# A fitted model's guesses for real and hypothetical materials (not calculations)

Cd4Te3Se [P-4m2, #115], substitutional carbon impurity at the tellurium site / ML-r2SCAN with HSE06 band edges (remark: further charges may be stable) / (0/-1) charge transition level above the VBM 0.5 eV
AgInSiS4 [I-4, #82] / ML-r2SCAN+rVV10 / electron band mass 0.3 m_e
Cu2ZnSnSe4 [I-4], interstitial H, in the growth that favours it most / ML-r2SCAN with HSE06 band edges (remark: further charges may be stable) / formation energy with the Fermi level at midgap 1.5 eV
CdS1−xSex (x = 0.75)–ZnS1−xTex (x = 0.8125) heterointerface on a (110) In0.25Ga0.75As substrate / ML-HSE06 + spin-orbit coupling (remark: this method failed a lab check) / conduction band step from CdS0.25Se0.75 to ZnS0.1875Te0.8125 1.2 eV
ZrGaS4 [P-1, #2] / ML-r²SCAN / r2SCAN-BTE orientationally averaged lattice thermal conductivity at room temperature in the isotopically pure limit 4 W/mK
Fd-3m Ag2MoO4(111) on R-3m SnSb2Te4(0001) / ML-r2SCAN+rVV10 with HSE06 band edges / valence band step from SnSb2Te4 to Ag2MoO4 -0.9 eV
V3Pd on N-terminated diamond(001) / ML-r2SCAN with HSE06 band edges (remark: this method failed a lab check) / electron barrier height 3.3 eV
NaTi2W2N5 [R-3m, #166] / ML-r²SCAN / ΔHf -1.1 eV per atom
SrV2O6 [C2/m, #12] / ML-r²SCAN / clamped-ion dielectric permittivity ε(∞) 3.8
Sc4MgS2(010) slab [Cmcm, #63] / ML-r2SCAN+rVV10 / surface energy per unit area 1.3 J m⁻²
monoclinic NbSe3(001)/orthorhombic GeS(001) interface / ML-r2SCAN+rVV10 with HSE06 band edges (remark: this method failed a lab check) / electron barrier height 1.3 eV
AlFe on amorphous Al2O3 / ML-r²SCAN (remark: a learned potential made the glass) / work of adhesion Wad for rigid separation 1.6 J m⁻²
Bi2SbTe4Cl [C2/m] / ML-HSE06 / predicted band gap Eg 0.9 eV
Ta [Im-3m, #229], dilute S solute / ML-r²SCAN / heat of solution ΔH_sol from the pure element -0.1 eV
NbHf4N5 [R-3m, #166], neutral nitrogen vacancy, N-rich / ML-r²SCAN / energy of formation 2.4 eV
Lu2W3O12 [P-421m, #113] / ML-r²SCAN / elastic shear modulus 32 GPa
amorphous Ti55W34P11 / ML-r²SCAN (remark: a learned potential made the glass) / mass density 9.4 g/cm³
La3GeTe2 [Immm, #71] / ML-r²SCAN / elastic shear modulus 32 GPa
GaAs1−xPx (x = 0.6875)–In0.3125Al0.25Ga0.4375As0.1875P0.8125 heterointerface on a (110) InP substrate / ML-HSE06 + spin-orbit coupling (remark: this method failed a lab check) / valence band step from In0.3125Al0.25Ga0.4375As0.1875P0.8125 to GaAs0.3125P0.6875 0.3 eV
Ra3Mo2O9 [Pna21, #33] / ML-r2SCAN+U / hole effective mass mh* 11 m_e
Re(0001) on HfGeO4(001) (scheelite structure) / ML-r2SCAN+rVV10 (remark: this method failed a lab check) / interfacial cleavage energy 1.7 J m⁻²
Sc4ThSb5 [I4/m, #87] / ML-r²SCAN / plasma energy ħω_p (r2SCAN) 3.3 eV
AuGe2S2 [C2/m, #12] / ML-r2SCAN+rVV10 / ħω_p 2.5 eV
AgHgPS4 [P21] / ML-r²SCAN / predicted band gap Eg 1.8 eV